Calculated results with some random noise added

## zinc-blende GaAs, Si on the As site beside Ga replacing an As atom
approximate HSE06 results
ε(+1/0) above the valence band maximum: 0.26 eV

## diamond, Ge_C-S_C complex
approximate HSE06 results
+2/+1 thermodynamic level (from VBM): 2.13 eV

## α-quartz SiO2, interstitial Cu
approximate HSE06 results
remark: the host may rearrange around Cu_i(-1)
location of ε(+1/-1) above the valence band edge: 5.83 eV

## zinc-blende SiGe in F-43m, P occupying one Ge site in the first coordination shell of H at an interstitial site, an ordered alloy
approximate HSE06 results
remark: at or just beyond a band edge in HSE06
energy of the +2/0 transition above the valence band top: 0.25 eV

## wurtzite GaN, complex of substitutional Mn on the Ga sublattice and substitutional Si on the Ga sublattice
approximate HSE06 results
transition level above valence band (+2/+1): 0.4 eV

## tetragonal SrTiO3, nearest-neighbour pair of Nb occupying one Ti site and the Mg_Ti substitutional defect
approximate HSE06 results
remark: sensitive to the host's soft mode; the perfect host can distort, which the reference lacks; the host may rearrange around Mg_Ti–Nb_Ti(+1)
thermodynamic charge transition level (+1/-1) from the valence band: 0.19 eV

## polar orthorhombic HfO2, N on O's site
approximate HSE06 results
remark: the host may rearrange around N_O(+7); N_O(+7) may not be converged; the host may rearrange around N_O(+5); N_O(+5) may not be converged
+7/+5 thermodynamic level (from VBM): 0.6 eV

## bixbyite In2O3, Mg_In substitution beside Al replacing an In atom
approximate HSE06 results
remark: the host may rearrange around Al_In–Mg_In(+1)
transition level above valence band (+1/0): 0.38 eV

## baddeleyite (ZrO2), Ga on Zr's site next to interstitial F
approximate HSE06 results
remark: Ga_Zr–F_i(+1) can rearrange into a lower defect; a lower state of Ga_Zr–F_i(+1) may be missing
position of the +1/0 level above the VBM: 0.19 eV

## α-quartz GeO2 in P3121, V_Ge-H_i pair
approximate HSE06 results
remark: v_Ge–H_i can rearrange into a lower defect
0/-1 level relative to the VBM: 3.08 eV

## hexagonal La2O3, single N atom replacing O and a vacancy on the O sublattice on neighbouring sites
approximate HSE06 results
remark: a level of N_O–v_O may be missing
0/-1 ionization level above the VBM: 4.32 eV

## bixbyite Sc2O3, Al replacing a Sc atom next to a N atom occupying an O site
approximate HSE06 results
remark: the host may rearrange around Al_Sc–N_O(+3)
transition level above valence band (+4/+3): 1.21 eV

## In0.5Ga0.5As, with In and Ga in alternate (001) planes (the real alloy is mostly random), empty As lattice site adjacent to Zn substituting for Ga
approximate HSE06 results
transition level above valence band (+2/0): 0.55 eV

## β-Ga2O3, O_i interstitial beside substitutional zirconium on the gallium sublattice
approximate HSE06 results
ε(+1/-1) referenced to the valence band edge: 2.47 eV

## wurtzite AlN in P63mc, Ca at an Al site next to substitutional Sc on the Al sublattice
approximate HSE06 results
ε(0/-1) − E_V: 0.95 eV

## cubic Y2O3 in Ia-3, Zr_Y substitution
approximate HSE06 results
energy of the 0/-1 transition above the valence band top: 5.17 eV